ML-r2SCAN+rVV10 predicts that RhMo2LiSe2 (P-3m1, #164) has a predicted Eg of 0.0 eV.
ML-r2SCAN+rVV10 predicts that Cu4Sb2Se (P4/nmm) has a predicted Eg of 0.0 eV.